Estimates for ideal, clean interfaces

{"formula": "Ti(0001) grown on NiF2(110)", "xc": "surrogate r2SCAN+rVV10", "remark": "this method failed a lab check: work of separation", "work of separation [J/m^2]": 1.71}
{"formula": "TiAl3(112) grown on Pa(101)", "xc": "surrogate r2SCAN+rVV10", "work of separation [J/m^2]": 2.98}
{"formula": "LiCoO2(0001) grown on BaBr2(100)", "xc": "surrogate r2SCAN+rVV10", "work of separation [J/m^2]": 0.4}
{"formula": "Ba3As2O8(01-12) grown on Bi2OS2(001)", "xc": "surrogate r2SCAN+rVV10", "work of separation [J/m^2]": 0.47}
{"formula": "Ir2P(111) grown on Ag3AsS4(010)", "xc": "surrogate r2SCAN+rVV10", "remark": "this method failed a lab check: work of separation", "work of separation [J/m^2]": 1.62}
{"formula": "Hf2Ge(211) grown on AlTi4N3(0001)", "xc": "surrogate r2SCAN+rVV10", "work of separation [J/m^2]": 4.15}
{"formula": "ScS(100) grown on ThOTe(001)", "xc": "surrogate r2SCAN+rVV10", "remark": "this method failed a lab check: work of separation", "work of separation [J/m^2]": 0.48}
{"formula": "Nb(111) grown on NbB(010)", "xc": "surrogate r2SCAN+rVV10", "work of separation [J/m^2]": 4.64}
{"formula": "Fm-3m MgS(100) on I-42d ZnGeP2(100)", "xc": "surrogate r2SCAN+rVV10", "work of separation [J/m^2]": 0.82}
{"formula": "Pd(110) grown on V3Si(110)", "xc": "surrogate r2SCAN+rVV10", "work of separation [J/m^2]": 5.92}
{"formula": "Pm-3m HoTl(100) on I41/a CaMoO4(101)", "xc": "surrogate r2SCAN+rVV10", "remark": "this method failed a lab check: work of separation", "work of separation [J/m^2]": 2.12}
{"formula": "NbIr3(110) grown on HoRh(110)", "xc": "surrogate r2SCAN+rVV10", "work of separation [J/m^2]": 4.31}
{"formula": "HfRu(100) grown on AgCu2PS4(110)", "xc": "surrogate r2SCAN+rVV10", "remark": "this method failed a lab check: work of separation", "work of separation [J/m^2]": 2.86}
{"formula": "CaZrO3(100) grown on tetragonal BaTiO3(110)", "xc": "surrogate r2SCAN+rVV10", "work of separation [J/m^2]": 2.74}
{"formula": "Sm(0001) grown on Mo5Ge3(110)", "xc": "surrogate r2SCAN+rVV10", "work of separation [J/m^2]": 3.45}
{"formula": "Ti2AlN(0001) grown on Na3P(10-10)", "xc": "surrogate r2SCAN+rVV10", "remark": "this method failed a lab check: work of separation", "work of separation [J/m^2]": 1.51}
{"formula": "FeAl3Si2(100) grown on CsCuO(110)", "xc": "surrogate r2SCAN+rVV10", "remark": "this method failed a lab check: work of separation", "work of separation [J/m^2]": 0.45}
{"formula": "KAgO(101) grown on SiSe2(100)", "xc": "surrogate r2SCAN+rVV10", "work of separation [J/m^2]": 0.31}
{"formula": "Cs2PbCl6(100) grown on La2SiO5(100)", "xc": "surrogate r2SCAN+rVV10", "work of separation [J/m^2]": 0.39}
{"formula": "Sc5Si3(10-10) grown on Ge(110)", "xc": "surrogate r2SCAN+rVV10", "remark": "this method failed a lab check: work of separation", "work of separation [J/m^2]": 2.8}
{"formula": "Fd-3m YIr2(111) on Fm-3m LaMg3(111)", "xc": "surrogate r2SCAN+rVV10", "work of separation [J/m^2]": 3.81}
{"formula": "Fm-3m NaBr(110) on Fd-3m ZnRh2O4(100)", "xc": "surrogate r2SCAN+rVV10", "work of separation [J/m^2]": 0.91}
{"formula": "RuO2(110) grown on Nb3Ge(100)", "xc": "surrogate r2SCAN+rVV10", "work of separation [J/m^2]": 4.55}
{"formula": "Na2HgO2(110) grown on RuSi(110)", "xc": "surrogate r2SCAN+rVV10", "work of separation [J/m^2]": 2.22}